Surrogate-model predictions

Q: What does ML-estimated r2SCAN+rVV10 give for a face-centered cubic Al (110)/orthorhombic V₃B₄ (001) junction?
A: The W_sep is 3.9 J/m^2.

Task: estimate the ML-estimated r2SCAN+rVV10 result for a D8m W₅Si₃ (100)/tetragonal BaNb₇O₉ (001) junction.
Answer: W_sep 1.7 J/m^2

Q: What does ML-estimated r2SCAN+rVV10 give for Fm-3m HfN(100) on P-3m1 BaMg2P2(0001) (remark: this method failed a lab check: work of separation)?
A: The W_sep is 1 J/m^2.

Task: estimate the ML-estimated r2SCAN+rVV10 result for Pbam Y4C5(010) on Pnma Cd2GeAs4(100) (remark: this method failed a lab check: work of separation).
Answer: W_sep 1.8 J/m^2

Q: What does ML-estimated r2SCAN+rVV10 give for a film of TiAl (101) on NiSi (011) (remark: this method has passed no lab check, and failed one on pairs that react)?
A: The W_sep is 3.1 J/m^2.

Q: What does ML-estimated r2SCAN+rVV10 give for P63/mmc NbSe2(0001) on Fd-3m MgRh2O4(111) (remark: this method failed a lab check: work of separation)?
A: The W_sep is 1.5 J/m^2.

Task: estimate the ML-estimated r2SCAN+rVV10 result for an orthorhombic NbB (010)/tetragonal ZnF₂ (110) junction (remark: this method failed a lab check: work of separation).
Answer: W_sep 2 J/m^2

Task: estimate the ML-estimated r2SCAN+rVV10 result for a β-Li₃Sb (111)/rhombohedral Al₂O₃ (01-12) junction.
Answer: W_sep 1.1 J/m^2

Q: What does ML-estimated r2SCAN+rVV10 give for a monoclinic NbSe₃ (001)/InSe (0001) [P6₃/mmc] junction (remark: this method failed a lab check: work of separation)?
A: The W_sep is 0.3 J/m^2.

Task: estimate the ML-estimated r2SCAN+rVV10 result for an orthorhombic Ca₂Si (100)/orthorhombic Si₂N₂O (010) junction.
Answer: W_sep 2.6 J/m^2

Task: estimate the ML-estimated r2SCAN+rVV10 result for a FeB-type TiB (210)/CrB-type NiB (010) junction.
Answer: W_sep 3.7 J/m^2

Q: What does ML-estimated r2SCAN+rVV10 give for a cubic LaH₂ (111)/monoclinic Al₂O₃ (100) junction (remark: this method failed a lab check: work of separation)?
A: The W_sep is 0.6 J/m^2.

Task: estimate the ML-estimated r2SCAN+rVV10 result for a tetragonal MgF₂ (101)/trigonal BaSb₂O₆ (11-20) junction.
Answer: W_sep 0.9 J/m^2

Task: estimate the ML-estimated r2SCAN+rVV10 result for an A15 Nb₃Au (111)/face-centered cubic Au (111) junction.
Answer: W_sep 3.5 J/m^2

Q: What does ML-estimated r2SCAN+rVV10 give for a MgCu2-type ZrW₂ (111)/cubic ScSe (100) junction?
A: The W_sep is 2.3 J/m^2.

Task: estimate the ML-estimated r2SCAN+rVV10 result for a film of Cd (0001) on Mg-terminated MgB₂ (0001) (remark: this method has passed no lab check, and failed one on pairs that react).
Answer: W_sep 1.5 J/m^2